At the ML-DFT (r2SCAN) level, the (31-5) face of Ca2YF8 in #12 (from the bulk band edges) shows an ionization potential (IP) of 8.56 eV.